Estimates, from a fitted model

# ML-estimated bulk modulus B [GPa]; ML-estimated Debye temperature [K]; ML-estimated thermal conductivity λ [W/mK]
HoIrSn | 133 244 10.8
EuS2 | 68 270 2.52
Ni2Mo3C0.95N0.05 (P4132) | 322 486 9.1
BaPd2Al9 | 82 387 33.8
CrReS6Sr2 (Fm-3m) | 65 286 1.37
Cu6S8Sn | 74 287 1.87
Pd5.4186Ni11.0014Si4 | 196 346 24.1
H2O4Sr (Pnma) | 48.6 354 1.53
LaMn0.52Ga0.48O3 | 162 426 2.99
Be2GeO7Yb2 | 171 536 5.0
Mo3Sb3.71Te3.29 | 93 274 3.51
CaTi0.44Si1.56O5 (C2/c) | 124 625 2.88
Fe2Ir2O9Pm2 | 166 390 4.27
PtC (platinum carbide) | 234 319 25.4
N3Pr2 (I-43d) | 119 349 3.39
Ag2Br11Pr3 | 29.2 154 0.436